Machine-learning estimates, not calculations

Ni(001)/B-terminated AlB2(0001) was studied in estimated r²SCAN+rVV10 (remark: this method has passed no lab check, and failed one on pairs that react), where its work of separation equals 4.36 J/m².
Within estimated r²SCAN+rVV10, UO3(110) on top of NaCl(100) is found to have a work of separation of 0.28 J/m².
Within estimated r²SCAN+rVV10, Ni3Sn4(001) on top of HoMg(110) is found to have a work of separation of 2.45 J/m².
Ni2Ge(101) on top of Co2Si(101) was studied in estimated r²SCAN+rVV10, where its work of separation equals 5.22 J/m².
LiBr(110) on top of Sb2Se3(101) was studied in estimated r²SCAN+rVV10, where its work of separation equals 0.24 J/m².
Fm-3m Co(110) on Fm-3m TbN(100) was studied in estimated r²SCAN+rVV10 (remark: this method failed a lab check: work of separation), where its work of separation equals 2.57 J/m².
Within estimated r²SCAN+rVV10, Nb2O5(100) on top of InGaN2(010) [wurtzite (10-10)] is found to have a work of separation of 1.19 J/m².
Within estimated r²SCAN+rVV10, Pt5Se4(001) on top of InS(010) (remark: this method failed a lab check: work of separation) is found to have a work of separation of 0.68 J/m².
P63/mmc TlInS2(0001) on Pnma YF3(101) was studied in estimated r²SCAN+rVV10, where its work of separation equals 0.27 J/m².
Within estimated r²SCAN+rVV10, Ca(111)/Zr-terminated SrZrO3(101) (remark: this method failed a lab check: a work of adhesion's change between two substrates) is found to have a work of separation of 1.2 J/m².
MgCN2(11-20) on top of InF3(10-14) was studied in estimated r²SCAN+rVV10, where its work of separation equals 1.6 J/m².
Ru2Si(010) on top of AuZn(110) was studied in estimated r²SCAN+rVV10, where its work of separation equals 3.4 J/m².
Within estimated r²SCAN+rVV10, P63/mmc Ti(10-10) on Pm-3m TiRe(110) is found to have a work of separation of 4.96 J/m².
Within estimated r²SCAN+rVV10, MgBe2N2(0001) on top of cubic C(100) is found to have a work of separation of 1.71 J/m².
Mo(110)/WSi2(110) was studied in estimated r²SCAN+rVV10 (remark: this method has passed no lab check, and failed one on pairs that react), where its work of separation equals 4.9 J/m².
Within estimated r²SCAN+rVV10, Fm-3m Cu(111) on Fm-3m K2PtCl6(111) (remark: this method failed a lab check: work of separation) is found to have a work of separation of 0.83 J/m².